Formula	Symmetry	Functional	Remark	Result
cesium palladium sulfide (CsPd₃S₄)	P6/mmm	ML-DFT-r2SCAN	-	predicted band gap 0.0 eV
gallium selenide (Ga₆Se₇)	P2₁/m	ML-DFT-r2SCAN	without LO-TO splitting	top optical phonon 292 cm-1
PtC₈S₄F₁₂	P2₁/c	ML-DFT-r2SCAN	-	shear modulus 4.4 GPa
Cu₂ZnSiTe₂Se₂ (111) surface	Fmm2	ML-DFT-r2SCAN	-	surface energy 0.4 J/m2
barium zinc oxide (Ba₅Zn₃O)	P4/nmm	ML-r2SCAN+rVV10	-	energy of formation -0.7 eV/atom
tantalum magnesium nitride (Ta₂Mg₁₂N₃)	R-3m	ML-DFT-PBEsol	-	shear modulus 38 GPa
hafnium oxide/largely disordered Sr₃Nb interface, with 7 interfacial O atoms per nm²	-	ML-DFT-r2SCAN	a learned potential made the glass	unrelaxed work of separation 3.0 J/m²
NaCuNiSnO₄	P1	ML-DFT-r2SCAN	-	bulk modulus 122 GPa